Estimated by a model fitted to DFT

Within ML-predicted r2SCAN+rVV10, hexagonal TaB2(0001) on top of orthorhombic Si2N2O(110) (remark: this method failed a lab check: work of separation) is found to have a separation work of 2.65 J m⁻².
cubic TiPtGe(110) on top of cubic SnF3(100) was studied in ML-predicted r2SCAN+rVV10, where its separation work equals 1.23 J m⁻².
cubic DyH2(111) on top of rhombohedral Sr3V2O8(0001) was studied in ML-predicted r2SCAN+rVV10 (remark: this method failed a lab check: work of separation), where its separation work equals 0.63 J m⁻².
Pn-3m SiC2N4(111) on R-3m B6O(0001) was studied in ML-predicted r2SCAN+rVV10, where its separation work equals 1.75 J m⁻².